{"formula": "Ni6Sb2P", "sg": "#189", "xc": "ML-r²SCAN", "predicted bandgap energy [eV]": 0.00}
{"formula": "B in the Pd matrix (T = 600 K)", "xc": "ML-r²SCAN", "GB segregation free energy [eV]": -0.33}
{"formula": "GaAuSe3", "sg": "#119", "case": "calculated at 300 K", "xc": "ML-r2SCAN+rVV10", "isotopically pure lattice thermal conductivity [W/(m·K)]": 3.9}
{"formula": "CaIrBi2", "sg": "Cmcm", "case": "(170) surface", "xc": "ML-r²SCAN", "E_vac − E_F [eV]": 3.49}